Neural-network predictions for possibly hypothetical materials:

film of crystalline Mo3ZrN4 on a-HfSiO4, with 2 interfacial O atoms per nm² by ML-DFT (r2SCAN) (remark: a learned potential made the glass; this method failed a lab check) -> effective metal work function 4.65 eV
film of Sr on a-SiO2 by ML-DFT (r2SCAN) (remark: a learned potential made the glass; this method failed a lab check) -> effective metal work function 2.86 eV
film of crystalline NbTaN2 on a-HfO2 by ML-DFT (r2SCAN) (remark: a learned potential made the glass; this method failed a lab check) -> effective metal work function 4.49 eV
film of CuMo on a-ZrO2, with 2 interfacial O atoms per nm² by ML-DFT (r2SCAN) (remark: a learned potential made the glass; this method failed a lab check) -> effective metal work function 4.20 eV
crystalline AgIr on amorphous HfO2 by ML-DFT (r2SCAN) (remark: a learned potential made the glass; this method failed a lab check) -> effective metal work function 4.64 eV
Bi3Fe on amorphous Al2O3 with 7 O/nm² between them by ML-DFT (r2SCAN) (remark: a learned potential made the glass; this method failed a lab check) -> effective metal work function 5.13 eV
film of crystalline TaZr on a-Al2O3 by ML-DFT (r2SCAN) (remark: a learned potential made the glass; this method failed a lab check) -> effective metal work function 3.72 eV
film of FeRu on a-HfO2, with 7 interfacial O atoms per nm² by ML-DFT (r2SCAN) (remark: a learned potential made the glass; this method failed a lab check) -> effective metal work function 5.17 eV
film of crystalline NbYN2 on a-ZrO2 by ML-DFT (r2SCAN) (remark: a learned potential made the glass; this method failed a lab check) -> effective metal work function 3.48 eV
crystalline YZrN2 on amorphous Al2O3 by ML-DFT (r2SCAN) (remark: a learned potential made the glass; this method failed a lab check) -> effective metal work function 3.07 eV
film of crystalline HfWC2 on a-SiO2 by ML-DFT (r2SCAN) (remark: a learned potential made the glass; this method failed a lab check) -> effective metal work function 3.88 eV
film of Pt3Cu on a-Al2O3 by ML-DFT (r2SCAN) (remark: a learned potential made the glass; this method failed a lab check) -> effective metal work function 5.16 eV